# Learned estimates of DFT results for real and hypothetical materials (not calculations)

With ML-r2SCAN+rVV10, we obtain for glassy (HfO2)0.72(B2O3)0.22(SiO2)0.061 (remark: a learned potential made the glass) a dens. of 6.8 g/cm^3. Calculations on Sr0.5Pb0.5SnO3/PbHfO3 on SrHf0.75Ti0.25O3(001) with an ML model of a dielectric-dependent hybrid + spin-orbit coupling (remark: this method failed a lab check) yield a ΔE_v (Sr0.5Pb0.5SnO3 relative to PbHfO3) of -0.4 eV.